Surrogate-model predictions

According to ML-predicted hybrid DFT (HSE06), Ge on Al's site next to Sn on Al's site in α-Al2O3 in R-3c (remark: shallow levels aren't counted) has a (2−/0) level's depth below the conduction band minimum of 1.95 eV.
At the ML-estimated hybrid DFT (HSE06) level, La on Hf's site next to interstitial Hf in HfZrO4 in Pc (an ordered alloy) (remark: shallow levels aren't counted) shows a (2−/1−) level's depth below the conduction band minimum of 0.45 eV.
According to ML-predicted hybrid DFT (HSE06), Ag on Si's site next to interstitial N in diamond cubic Si in Fd-3m (remark: shallow levels aren't counted) has a (0/1+) level's depth below the conduction band minimum of 0.93 eV.
According to ML-hybrid DFT (HSE06), the N–Mn complex (N_O–Mn_i) in hexagonal lanthanum oxide in P-3m1, No. 164 (remark: shallow levels aren't counted) has a (2+/3+) level's depth below the conduction band minimum of 3.49 eV.
According to estimated hybrid DFT (HSE06), the F–Cu complex (F_O–Cu_i) in α-quartz silica in P3_221, No. 154 (remark: shallow levels aren't counted) has a (0/2+) level's depth below the conduction band minimum of 4.43 eV.
According to ML-predicted hybrid DFT (HSE06), Mg on Zr's site next to Y on Zr's site in monoclinic ZrO2 in P21/c (remark: shallow levels aren't counted) has a (3−/1−) level's depth below the conduction band minimum of 3.51 eV.
According to ML-estimated hybrid DFT (HSE06), Al on Ti's site next to interstitial vanadium (V, which isn't a vacancy) in anatase TiO2 in I41/amd (remark: shallow levels aren't counted) has a (1+/2+) level's depth below the conduction band minimum of 0.85 eV.
At the surrogate hybrid DFT (HSE06) level, the Ca–K complex (Ca_Al–K_i) in aluminum nitride (remark: shallow levels aren't counted) shows a (1+/2+) level's depth below the conduction band minimum of 5.51 eV.
At the ML-hybrid DFT (HSE06) level, the Ge–Fe complex (Ge_Y–Fe_i) in cubic yttrium oxide in Ia-3, No. 206 (remark: shallow levels aren't counted) shows a (2−/1−) level's depth below the conduction band minimum of 0.64 eV.
At the ML-predicted hybrid DFT (HSE06) level, the Be–N complex (Be_Hf–N_O) in monoclinic hafnium oxide (remark: shallow levels aren't counted) shows a (0/1+) level's depth below the conduction band minimum of 3.12 eV.
According to ML-estimated hybrid DFT (HSE06), Y on Zn's site next to a vacancy of Se in zinc-blende ZnSe in F-43m (remark: shallow levels aren't counted) has a (1+/3+) level's depth below the conduction band minimum of 1.59 eV.
At the ML-predicted hybrid DFT (HSE06) level, the Al–N complex (Al_Ca–N_i) in calcium fluoride in Fm-3m, No. 225 (remark: shallow levels aren't counted) shows a (1+/2+) level's depth below the conduction band minimum of 6.19 eV.
At the ML-predicted hybrid DFT (HSE06) level, the Cl–H complex (Cl_i–H_i) in rhombohedral lanthanum aluminate in R-3c, No. 167 (remark: shallow levels aren't counted) shows a (0/1+) level's depth below the conduction band minimum of 2.43 eV.
At the surrogate hybrid DFT (HSE06) level, the Zr–vacancy complex (Zr_Si–V_Si) in hafnon (hafnium silicate) (remark: shallow levels aren't counted) shows a (1−/0) level's depth below the conduction band minimum of 4.97 eV.
According to ML-estimated hybrid DFT (HSE06), W on Ga's site next to interstitial Li in wurtzite GaN in P63mc (remark: shallow levels aren't counted) has a (3+/4+) level's depth below the conduction band minimum of 2.45 eV.
At the ML-predicted hybrid DFT (HSE06) level, the B–vacancy pair (B_C–V_C) in diamond (carbon) (remark: shallow levels aren't counted) shows a (1−/0) level's depth below the conduction band minimum of 3.74 eV.